Ti3WO8 (Pm) by ML-r²SCAN+U and HSE06 → highest polar longitudinal frequency 828 cm-1
Dy(OH)2Br (P2_1/m) by ML-r²SCAN+rVV10 and r²SCAN → highest polar longitudinal frequency 3768 cm-1
Ag2SeCl6 (P222_1) by ML-r²SCAN+rVV10 and r²SCAN → highest polar longitudinal frequency 328 cm-1
Cs4Ca5CuF16 (P-1) by ML-r²SCAN and HSE06 → highest polar longitudinal frequency 514 cm-1
C18H18N4O6 (P1) by ML-r²SCAN+U and HSE06 → highest polar longitudinal frequency 3467 cm-1
Ca3Bi2Se2S4 (C2/c) by ML-r²SCAN+rVV10 and r²SCAN → highest polar longitudinal frequency 319 cm-1
AgFeGeO4 (P-1) by ML-DFT-r2SCAN → highest polar longitudinal frequency 861 cm-1
ordered Hf0.5Zr0.5CoSb (Pm) by ML-DFT-r2SCAN → highest polar longitudinal frequency 284 cm-1
AgDySe2 (R-3m) by ML-r²SCAN and r²SCAN+rVV10 → highest polar longitudinal frequency 202 cm-1
BeSiAsP (Cc) by ML-DFT-r2SCAN → highest polar longitudinal frequency 601 cm-1
MgFeAs4O12 (Pna2_1) by ML-r²SCAN+U and HSE06 → highest polar longitudinal frequency 1004 cm-1
AuSnF7 (I4mm) by ML-DFT-r2SCAN → highest polar longitudinal frequency 693 cm-1